Surrogate-model predictions for possibly hypothetical materials (not simulated directly).

We ran an ML model of a dielectric-dependent hybrid+SOC on NaSbO3/CaSnO3 on BaSnO3(001) (remark: this method failed a lab check) and found that its electron barrier from the first layer into the second is 1.53 eV.
We ran ML-r2SCANh on O$_{2}$STb$_{2}$ in P$\bar{3}$m1, no. 164 (remark: without LO-TO splitting) and found that its top optical phonon is 467 cm-1.
We ran an ML model of a learned potential on amorphous Si53Ta29Ga18 oxide and found that its density is 3.86 g/cm³.
When a (201) slab of Mg$_{5}$Ni$_{2}$O$_{7}$ in Cmc2$_{1}$, no. 36 is calculated with ML-DFT (r2SCAN), the ionization energy is 4.26 eV.
When cubic BaTe(100) covered by tetragonal Ba$_{2}$CaWO$_{6}$(001) is calculated with ML-r2SCAN+rVV10 (remark: this method failed a lab check), the work of separation is 0.81 J/m².
We ran ML-r2SCAN+U on CoLi$_{5}$MoNi$_{3}$O$_{10}$ in P2/c, no. 13 (at 300 K) and found that its isotopically pure lattice thermal conductivity is 6.2 W/(m K).
We ran ML-hybrid DFT (HSE06) on Be$_{15}$MgP$_{32}$Sn$_{16}$ in P$\bar{4}$, no. 81 and found that its energy of formation is -0.28 eV/atom.
We ran ML-DFT (r2SCAN) on Ag$_{3}$Al$_{3}$O$_{4}$S$_{2}$ in P$\bar{1}$, no. 2 and found that its hole mass is 1.43 m_e.